Estimated by a model fitted to DFT

Calculations on La on Cd's site next to interstitial Cl in zinc-blende CdTe (F-43m) with ML-predicted hybrid DFT (HSE06) yield a binding energy of the complex for E_F at midgap (energy released on pairing) of 0.55 eV.